Estimates, from a fitted model

# ML-estimated lattice part of the thermal conductivity [W/(m K)]; ML-estimated bulk modulus [gigapascals]
ZnAg2SiSe4, 0.444 55
PtTeGe2, 3.23 94
Zr5Bi2Si, 4.48 108
KZr2P2, 6.1 65
TiSO, 4.44 90
Pb0.91Sn0.09Se, 1.39 52
Sc3Se10Tl3, 1.17 34.1
MnAs3 (Im-3), 3.89 66
Ba2ErMoO6, 3.79 147
SrCdSnSe4 (Fdd2), 0.79 32.7
Ti0.1V0.9Si2, 12.6 167
Al1.85B0.15O3, 7.9 182
Er2GaSb3, 2.37 70
PrMg3As3 (Pnma), 3.26 55
LaBiTe, 2.49 60
Eu5Al2Sb6, 1.15 41.1
CaTi(NiO)2, 8.1 139
BaPd2Sb2, 1.57 66
SnBiTeO, 0.97 51
WSe1.03S0.97, 44.5 58
Ni3Bi6Te3Mo3Pd5, 1.48 68
Ca3.43Eu0.57Bi3, 1.35 38.3
Ni4Sb7.68Sn4.32, 3.24 76
SrSb2Te4, 0.66 32.8